Estimates only: a machine-learned model predicted what each named method would give, and no value below is a calculation or measurement. Some random noise has been added.

The value we adopt for the surrogate HSE06 binding energy (positive if they attract) (between neutral defects) of Y on the Ce site next to Cl on the O site in ceria (CeO2) (Fm-3m, no. 225) is 1.14 eV.
Our surrogate r²SCAN estimate of the relaxed interfacial work of separation for the Mg(0001)/Ti-ended 211 MAX-structured Ti2AlN(0001) junction incorporating Cl impurities at 9.1e14 cm⁻² (remark: not checked against measurements) is about 0.1 J/m².
The surrogate HSE06 data give the binding energy (cost of moving the two defects far apart, all species neutral) for an adsorbed Zn atom paired with Bi occupying one Mo site at nearest-neighbour distance in 1L MoTe2 as 1.8 eV.
For the E_b (positive if bound) for neutral pair from neutral constituents of the (P(O)–B(i)) defect complex in o-HfO2 (Pca2_1), surrogate HSE06 yields 3.58 eV.
Applied to an interstitial Co atom at the boundary between Si(110) and a film of HfRh3 (relaxed from COD 1537856) (remark: an idealized interface), surrogate r²SCAN gives the interface segregation energy (lowest-energy interface site minus semiconductor bulk site) as -2.5 eV.
For the binding energy (neutral pair from neutral constituents, positive = bound) of a complex of gold in an interstitial position and vanadium in an interstitial position in gallium arsenide (GaAs), surrogate HSE06 yields 0.9 eV.
At the surrogate r²SCAN level, the dopant segregation energy for an interstitial Mn atom at the ErS/Si(111) interface (remark: an idealized interface) is -0.9 eV.
Going by surrogate HSE06, the trap binding energy (last interstitial only, all species neutral, positive if trapped) for diamond-cubic Ge containing a single Co interstitial attached to the Se4V complex should be 1.6 eV.
With the surrogate r²SCAN functional, the segregation energy per dopant atom for a substitutional Sn atom at the SiGe(001) face beneath a layer of ReSi (remark: an idealized interface) works out to about 0.1 eV.
In the surrogate r²SCAN description of an interstitial Mn atom sitting between the a-Al0.6Si0.4O1.7 film and the Si(001) surface (remark: an idealized interface; a learned potential made the glass), the segregation energy (minimum dopant energy over interface sites minus its energy within the semiconductor) is 0.7 eV.
The surrogate r²SCAN+rVV10 prediction for the relaxed separation energy per unit area of Ni(001) in contact with N-ended TaN(11-21) (ε-TaN type) across an interface containing 1.2e15 atoms/cm² of Ti (remark: this method has passed no lab check, and failed one on pairs that react) is about 4.7 J/m².
Note on a Mg–Na defect pair (Mg_Si–Na_Ge) in zinc blende Si₀.₅Ge₀.₅ (F-43m, modeled as an ordered alloy): association energy (neutral pair from neutral constituents, positive = bound) with surrogate HSE06 is 1.57 eV.
Surrogate HSE06 binding energy (neutral pair from neutral constituents, energy released on pairing) for the copper-manganese pair (CuSi–MnSi) in diamond cubic elemental silicon: about 1.0 eV.
For C on O's site next to interstitial Ru in wurtzite ZnO (P63mc), the binding energy (positive if they attract) (between neutral defects) expected from surrogate HSE06 is 4.14 eV.
In the case of Re_Ge–Hf_i in zinc-blende Si0.5Ge0.5 (an ordered alloy), the binding energy (positive if they attract) (between neutral defects) from surrogate HSE06 is about 2.10 eV.
Surrogate HSE06 puts the binding energy of the complex (energy released on pairing) for neutral defects for Pt substituting for Si paired with an interstitial Ru atom in zirconium silicate (I4_1/amd) at 5.2 eV.
As for interstitial Cu next to interstitial F in monoclinic ZrO2 (P21/c), the binding energy (positive if they attract) (between neutral defects) with surrogate HSE06 comes out at 3.7 eV.
